Estimated by a model fitted to DFT

With ML-estimated HSE06, we obtain for Br on the O sublattice in the first coordination shell of one Ti atom in place of a host Hf atom in HfZrO4 in Pc (an ordered alloy) a pair binding energy (Br_O(+1) + Ti_Hf(0) → Br_O–Ti_Hf(+1)) of 0.59 eV.